About these data: all values are estimated by a machine-learned model of the named method and are neither calculated nor measured. Some random noise has been added.

For a cluster of two Se and two B substituted next to a vacancy in diamond cubic Si (Fd-3m), we find the surrogate HSE vacancy-dopant cluster binding energy (amount by which the neutral cluster lies below all its isolated neutral parts) to be 7.0 eV.
The surrogate HSE functional places the total binding energy (energy released on assembling the neutral cluster from isolated neutral defects) for a vacancy whose nearest neighbours include one Te and one Si in diamond-cubic Ge (Fd-3m, No. 227) at about 2.4 eV.
The surrogate HSE data give the total cluster binding energy for a complex of one vacancy and one B and one P on adjoining lattice sites in diamond cubic elemental silicon (remark: all defects neutral) as 2.6 eV.
For the work of separation after relaxation for the AgMg(110)/lanthanum scandate (100) (orthorhombic perovskite structure) interface after the addition of hydrogen impurities at 5.5e14 cm⁻² (remark: not checked against measurements), the surrogate r²SCAN value is 1.19 J/m².
Question: For Hf on Ge's site next to interstitial Pd in diamond-cubic Ge (Fd-3m), what is the complex binding energy for neutral pair from neutral constituents (positive means attraction) in surrogate HSE? Answer: 0.83 eV.
The surrogate r²SCAN data give the separation energy per unit area (after relaxation, impurity kept on the side that minimizes the energy) for the copper(001)/tantalum(V) nitride (110) (pseudobrookite structure) boundary decorated with fluorine impurities at 1.1e15 cm⁻² (remark: not checked against measurements) as about 0.8 J/m².
For reference, the surrogate HSE E_b for neutral defects (positive if bound) for the Y-Ge pair (Y_Ga–Ge_Ga) in zinc-blende GaAs (F-43m) is 0.3 eV.
Checked the surrogate HSE binding energy of the complex (neutral pair from neutral constituents, positive = bound) for sulfur at the oxygen position complexed with tantalum in an interstitial position in cuprite (Cu2O) and got 0.2 eV.
What does surrogate HSE give for the pair binding energy for neutral pair from neutral constituents (positive means attraction) of a substitutional Bi impurity at the O site adjacent to an interstitial B atom (Bi_{O}–Bᵢ) in α-SnO (P4/nmm, no. 129)? 0.64 eV.
Note that the surrogate r²SCAN minimum segregation energy (interface minus semiconductor interior, at the most favourable site) for one molybdenum atom in an interstitial position in the interfacial region of gadolinium disilicide/silicon(110) (remark: an idealized interface) is -2.9 eV.
The surrogate r²SCAN work of separation after relaxation for the palladium(111)/Pt-ended PtCoO$_{2}$(0001) (delafossite structure) boundary decorated with hydrogen at an areal density of 4.2 nm^-2 (remark: not checked against measurements) is 3.4 J/m².
Entry for chromium(110) bonded to hafnium oxide ($\bar{1}$11) (baddeleyite structure) with 5.7 sulfur atoms per square nanometre in between (remark: this method failed a lab check: a work of adhesion's change between two substrates): surrogate r2SCAN+rVV10 relaxed adhesion energy (work per area to split the interface, minimized over which surface keeps the impurity) = 0.60 J/m².
For yttrium hexaboride (111) (calcium hexaboride structure) coated with bismuth(0001), with 1.3e15 boron atoms per square centimetre at the boundary (remark: not checked against measurements), the work of separation after relaxation expected from surrogate r²SCAN is 0.0 J/m².
Using surrogate r²SCAN, we find that the best-site segregation energy for magnesium on a host lattice site at the boundary between SiGe(001) and a film of thulium (remark: an idealized interface) is -1.8 eV.
Density functional theory with surrogate HSE puts the binding energy (positive if they attract) (between neutral defects) for a lithium–barium defect pair (Li_Zn–Ba_Zn) in GaInO4Zn (P2/m, no. 10, alloy in an ordered configuration) at 1.0 eV.
